Estimates, from a fitted model

Table. ML-estimated atomic volume [Å³].
LaB2, 14.0
Cu$_3$H$_2$Cr$_2$O$_8$ (P2$_1$/c, no. 14), 10.7
Cs$_3$Nb$_2$GaS$_{11}$, 28
Sc3GeNi5 (Imma), 14.4
CdAg$_5$GeBi$_3$S$_{10}$, 22
Ba$_4$EuCo$_6$Si$_6$B$_{12}$, 14.3
NaCs$_2$O$_2$N$_5$H$_2$, 16.3
NaZn$_4$P$_3$, 18.9
Ce$_{0.1}$Y$_{0.9}$B$_2$Pd$_2$C, 12.7
NaN2B10O24, 12.1
MnSb$_2$S$_2$O$_4$F$_{12}$, 15.8
HoAs$_2$H$_6$NO$_9$, 11.0
K$_2$Zn$_3$Ta$_4$H$_4$O$_{12}$, 13.1
Rb$_3$Er$_3$V$_4$S$_{16}$, 25
KWCrH$_3$O$_8$, 13.2
Sr$_{4.8}$Ba$_{0.2}$Al$_2$Sb$_6$, 33